formula & space group & system & theory & remark & result \\
\hline
Na2YNpS4 & P2/m, #10 & - & ML-r²SCAN+rVV10 & - & m_e* 0.5 mₑ \\
film of largely disordered AuTl on amorphous ZrO2 & - & - & ML-r²SCAN & a learned potential made the glass; this method failed a lab check & metal gate effective work function 4.1 eV \\
Ca6Al3Fe2GeP3O21 & P21/c & (010) surface & ML-r²SCAN & - & VBM depth below vacuum 3.9 eV \\
D0a Cu3Al(100)/orthorhombic GeSe(100) interface & - & - & ML-r²SCAN+rVV10 with HSE06 band edges & this method failed a lab check & electron Schottky barrier 0.7 eV \\
ScIn(AsO4)2 & I-4m2 & at 300 K & ML-r²SCAN & - & k_L (no isotope scattering) 7 W/mK \\
Ca2SiO4 & Pnma & Li on Ca's site & ML-r²SCAN with HSE06 band edges & further charges may be stable & (0/-1) level relative to the valence band maximum 1.7 eV \\
melt-quenched amorphous AsSbSeS (atomic ratio As:Sb:Se:S = 11:8:36:45) & - & - & ML-r²SCAN+D3 & a learned potential made the glass & formation energy E_f 0.0 eV atom⁻¹ \\
WTi & P4/nmm, #129 & (001) surface plane & an ML model of the study of adsorption in HSE06+D4 (starting from r²SCAN+rVV10's structures) & - & E_ads(S) from HSE06+D4 -3.8 eV \\
FeTi2TaO8 & C2/m, #12 & - & ML-r²SCAN+U & without LO-TO splitting & highest Γ-point phonon frequency 838 cm-1 \\
MgCu(CO3)2 & P-1 & - & ML-r²SCAN & - & m_h* 7 mₑ \\
YGe/ZnTe(001) Schottky contact & - & - & ML-r²SCAN & - & specific interface energy γ_i -0.3 J m-2 \\
β-Co(111)/orthorhombic Ca2Si(011) interface, coincidence cell 3 & - & - & ML-r²SCAN+rVV10 with HSE06 band edges & this method failed a lab check & electron Schottky barrier 0.4 eV \\